Predictions of a model fitted to DFT for materials that may not exist:

Crystal	Functional	Remark	Work of separation W$_{sep}$ [J m-2]
Pnma Ca2Si(001) on Cmcm Ta3N5(001)	ML-r2SCAN+rVV10	this method failed a lab check	2.11